Properties predicted by machine learning:

| crystal | symmetry | theory | Fermi-level density of states [per eV per atom] |
|---|---|---|---|
| intermetallic V₂Mn₅Zn | Pbam | ML-DFT (r2SCAN) | 0.406 |
| Ta5Nb2Mo | Pbam | ML-DFT (r2SCAN) | 1.09 |
| Ba2Zn2Sn3 | Cmcm | ML-DFT (r2SCAN) | 0.309 |
| intermetallic LaNiZnGa₂ | P4/mmm | ML-DFT (r2SCAN) | 0.504 |
| intermetallic Ca₃Rh₂Bi₄ | C2/m | ML-r2SCAN+rVV10 | 0.442 |
| Nd2RhPb6Sn2 | P4/mmm | ML-DFT (r2SCAN) | 0.447 |
| BaAg2In5 | Immm | ML-DFT (r2SCAN) | 0.326 |
| intermetallic WNi₆Sn₅ | Cmmm | ML-DFT (r2SCAN) | 0.503 |
| Th₄Cu₅C₃S₅ | Aem2 | ML-DFT (r2SCAN) | 0.124 |
| intermetallic Ac₂Ag₃Al₅ | P4mm | ML-DFT (r2SCAN) | 0.443 |
| AgSnBi | F-43m | ML-r2SCAN+rVV10 | 0.226 |
| intermetallic Hf₂Sc₁₀Co₃Ni₉ | Cmmm | ML-DFT (r2SCAN) | 0.600 |
| ordered Ba₀.₅Sr₀.₅AlC | P3̄m1 | ML-r2SCAN+rVV10 | 0.350 |
| intermetallic Pt₄AuIn | P4/mmm | ML-DFT (r2SCAN) | 0.523 |
| intermetallic LaRhPdAl₅ | Imm2 | ML-DFT (r2SCAN) | 0.332 |
| Sc₄Ta₂In₃O₃ (scandium tantalum indium oxide) | P3̄1m | ML-DFT (r2SCAN) | 0.406 |